Surrogate-model predictions

According to ML-r²SCAN+rVV10, a film of zinc-blende ZnTe (111)B on cubic CuI (111)A has a work of interfacial separation of 0.71 J/m2.
At the ML-r²SCAN+rVV10 level, a film of orthorhombic Nb2B3 (111) on NaTl-type LiGa (111) shows a work of interfacial separation of 2.1 J/m2.
At the ML-r²SCAN+rVV10 level, a film of cubic ZrMo2 (111) on C15 LuIr2 (111) shows a work of interfacial separation of 6.17 J/m2.
According to ML-r²SCAN+rVV10, a film of tetragonal SnF4 (001) on sulvanite-type Cu3VSe4 (100) has a work of interfacial separation of 0.47 J/m2.
According to ML-r²SCAN+rVV10, Fddd Sc2S3(001) on R-3m RbTmO2(10-14) has a work of interfacial separation of 0.83 J/m2.
According to ML-r²SCAN+rVV10, a film of rhombohedral CuInO2 (01-12) on wurtzite-stannite Cu2ZnSiS4 (110) has a work of interfacial separation of 0.62 J/m2.
According to ML-r²SCAN+rVV10, a film of tetragonal VNi3 (101) on fluorite-type DyH2 (111) has a work of interfacial separation of 3.14 J/m2.
At the ML-r²SCAN+rVV10 level, a film of tetragonal NbP (103) on body-centered tetragonal In (110) shows a work of interfacial separation of 1.41 J/m2.
According to ML-r²SCAN+rVV10, a film of CsCl-type NdCd (110) on tetragonal Pd4Se (100) has a work of interfacial separation of 3.58 J/m2.
According to ML-r²SCAN+rVV10, a film of rock-salt CdO (100) on monoclinic Ag2SiS3 (001) has a work of interfacial separation of 0.55 J/m2.
According to ML-r²SCAN+rVV10, Pm-3m AuZn(100) on Pm-3m CsBr(110) (remark: this method failed a lab check: work of separation) has a work of interfacial separation of 0.42 J/m2.
At the ML-r²SCAN+rVV10 level, a film of fcc Rh (110) on orthorhombic Pd7Se4 (010) shows a work of interfacial separation of 3.15 J/m2.
According to ML-r²SCAN+rVV10, a film of hexagonal Pt2B (10-10) on trigonal CaI2 (0001) (remark: this method failed a lab check: work of separation) has a work of interfacial separation of 0.3 J/m2.
At the ML-r²SCAN+rVV10 level, the MoSi2 (110)/Zr (0001) interface (remark: this method has passed no lab check, and failed one on pairs that react) shows a work of separation (WoS) of 3.99 J/m2.
At the ML-r²SCAN+rVV10 level, a film of α-Ga (100) on cubic HfRu (110) shows a work of interfacial separation of 3.02 J/m2.
At the ML-r²SCAN+rVV10 level, a film of fcc Rh (110) on orthorhombic KO (110) (remark: this method failed a lab check: work of separation) shows a work of interfacial separation of 1.45 J/m2.
According to ML-r²SCAN+rVV10, a film of antifluorite Ir2P (110) on monoclinic TiS3 (001) (remark: this method failed a lab check: work of separation) has a work of interfacial separation of 1.2 J/m2.
At the ML-r²SCAN+rVV10 level, a film of cubic TmMg (110) on hcp Tl (0001) shows a work of interfacial separation of 1.72 J/m2.
At the ML-r²SCAN+rVV10 level, a film of CaCu5-type YCo5 (10-10) on orthorhombic LaRh (010) shows a work of interfacial separation of 2.82 J/m2.
According to ML-r²SCAN+rVV10, a film of cubic PbSe (111) on hexagonal SrAgP (10-12) has a work of interfacial separation of 0.75 J/m2.
At the ML-r²SCAN+rVV10 level, C2/m Y2Si2O7(110) on F-43m NbRuSb(110) shows a work of interfacial separation of 1.33 J/m2.
According to ML-r²SCAN+rVV10, a film of hexagonal TiB2 (10-12) on cubic ScPdSb (100) (remark: this method failed a lab check: work of separation) has a work of interfacial separation of 2.88 J/m2.
According to ML-r²SCAN+rVV10, a film of B2 YAg (100) on perovskite GdGaO3 (100) (remark: this method failed a lab check: work of separation) has a work of interfacial separation of 2.51 J/m2.
At the ML-r²SCAN+rVV10 level, a film of cubic FeRh (110) on trigonal Er2O2Se (0001) (remark: this method failed a lab check: work of separation) shows a work of interfacial separation of 1.78 J/m2.